Estimates from a network trained on simulations for real and hypothetical materials:

Co<sub>2</sub>FeO<sub>8</sub>P<sub>2</sub> (#2), at 300 K by ML-r2SCAN+U -> lattice thermal conductivity κ<sub>pure</sub> of isotopically pure material 4.8 W m⁻¹ K⁻¹
ZnMg<sub>2</sub>Se<sub>4</sub> (zinc magnesium selenide) (#113) by ML-r2SCAN meta-GGA -> lattice contribution to the thermal conductivity at 300 K (directional average, single isotope per element, r2SCAN + BTE) 4.1 W m⁻¹ K⁻¹
Ge<sub>7</sub>O<sub>20</sub>Ti<sub>3</sub> (#65), at 300 K by ML-r2SCAN meta-GGA -> lattice thermal conductivity κ<sub>pure</sub> of isotopically pure material 18.6 W m⁻¹ K⁻¹
As<sub>5</sub>Ge<sub>2</sub>Hg<sub>2</sub>Si<sub>5</sub> (#38), temperature: 300 by ML-r2SCAN+rVV10 -> lattice contribution to the thermal conductivity at 300 K (directional average, single isotope per element, r2SCAN + BTE) 2.13 W m⁻¹ K⁻¹
In<sub>4</sub>La<sub>2</sub>N<sub>9</sub>P<sub>3</sub>Sc<sub>6</sub> (#5), at 300 K by ML-r2SCAN meta-GGA -> lattice thermal conductivity κ<sub>pure</sub> of isotopically pure material 4.0 W m⁻¹ K⁻¹
BaBi<sub>2</sub>O<sub>4</sub> (barium bismuth oxide) (#227), at 300 K by ML-r2SCAN meta-GGA -> lattice thermal conductivity κ<sub>pure</sub> of isotopically pure material 1.96 W m⁻¹ K⁻¹
RbTlZnSe<sub>3</sub> (rubidium thallium zinc selenide) (#5) by ML-r2SCAN+rVV10 -> lattice contribution to the thermal conductivity at 300 K (directional average, single isotope per element, r2SCAN + BTE) 0.59 W m⁻¹ K⁻¹
NaVSe<sub>2</sub> (sodium vanadium selenide) (#11) by ML-r2SCAN meta-GGA -> lattice contribution to the thermal conductivity at 300 K (directional average, single isotope per element, r2SCAN + BTE) 2.45 W m⁻¹ K⁻¹
RaHfSe<sub>3</sub> (radium hafnium selenide) (#62), at 300 K by ML-r2SCAN meta-GGA -> lattice thermal conductivity κ<sub>pure</sub> of isotopically pure material 1.22 W m⁻¹ K⁻¹
full-Heusler GeRu<sub>2</sub>Ti, at 300 K by ML-r2SCAN meta-GGA -> lattice thermal conductivity κ<sub>pure</sub> of isotopically pure material 33 W m⁻¹ K⁻¹
tin tetraborate (#11), at 300 K by ML-r2SCAN+U -> lattice thermal conductivity κ<sub>pure</sub> of isotopically pure material 4.8 W m⁻¹ K⁻¹
BaHf<sub>4</sub>Lu<sub>2</sub>Mn<sub>2</sub>S<sub>14</sub> (#14), at 300 K by ML-r2SCAN+rVV10 -> lattice thermal conductivity κ<sub>pure</sub> of isotopically pure material 1.28 W m⁻¹ K⁻¹
K3Cr11S18 (C2/m), at 300 K by ML-r2SCAN+rVV10 -> lattice thermal conductivity κ<sub>pure</sub> of isotopically pure material 4.7 W m⁻¹ K⁻¹
Zn<sub>3</sub>ZrS<sub>5</sub> (zinc zirconium sulfide) (#31), at 300 K by ML-r2SCAN+rVV10 -> lattice thermal conductivity κ<sub>pure</sub> of isotopically pure material 4.8 W m⁻¹ K⁻¹
InPTeZn (#160) by ML-r2SCAN meta-GGA -> lattice contribution to the thermal conductivity at 300 K (directional average, single isotope per element, r2SCAN + BTE) 17.1 W m⁻¹ K⁻¹
KLaS2 (R-3m) by ML-r2SCAN+rVV10 -> lattice contribution to the thermal conductivity at 300 K (directional average, single isotope per element, r2SCAN + BTE) 4.1 W m⁻¹ K⁻¹
BiCr<sub>3</sub>Se<sub>6</sub> (bismuth chromium selenide) (#193), temperature: 300 by ML-r2SCAN meta-GGA -> lattice contribution to the thermal conductivity at 300 K (directional average, single isotope per element, r2SCAN + BTE) 3.07 W m⁻¹ K⁻¹
Ca<sub>3</sub>GaSb<sub>3</sub> (calcium gallium antimonide) (#62) by ML-r2SCAN+rVV10 -> lattice contribution to the thermal conductivity at 300 K (directional average, single isotope per element, r2SCAN + BTE) 1.57 W m⁻¹ K⁻¹
ordered NaZn<sub>0.5</sub>Cd<sub>0.5</sub>BSe<sub>3</sub> (#146) by ML-r2SCAN meta-GGA -> lattice contribution to the thermal conductivity at 300 K (directional average, single isotope per element, r2SCAN + BTE) 0.53 W m⁻¹ K⁻¹
InSbTe (P213), at 300 K by ML-r2SCAN meta-GGA -> lattice thermal conductivity κ<sub>pure</sub> of isotopically pure material 1.88 W m⁻¹ K⁻¹
RbBa<sub>4</sub>Bi<sub>3</sub>O (rubidium barium bismuth oxide) (#15), at 300 K by ML-r2SCAN+rVV10 -> lattice thermal conductivity κ<sub>pure</sub> of isotopically pure material 0.68 W m⁻¹ K⁻¹
Li<sub>5</sub>Mn<sub>7</sub>O<sub>16</sub> (lithium manganese oxide) (#220), at 300 K by ML-r2SCAN+U -> lattice thermal conductivity κ<sub>pure</sub> of isotopically pure material 9.4 W m⁻¹ K⁻¹
copper germanium sulfide (#36), temperature: 300 by ML-r2SCAN meta-GGA -> lattice contribution to the thermal conductivity at 300 K (directional average, single isotope per element, r2SCAN + BTE) 6.9 W m⁻¹ K⁻¹
BiSr2O2(PO4) (Pnma), at 300 K by ML-r2SCAN meta-GGA -> lattice thermal conductivity κ<sub>pure</sub> of isotopically pure material 1.61 W m⁻¹ K⁻¹